Estimated by a model fitted to DFT

compound, functional, remark, work of separation [J m-2]
Co3O4(100) (Fd-3m) covered by PtGe(001) (Pnma), estimated r²SCAN+rVV10, this method failed a lab check: work of separation, 2.46
AgAlTe2(101) (I-42d) covered by Mg(10-10) (P63/mmc), estimated r²SCAN+rVV10, this method failed a lab check: work of separation, 0.94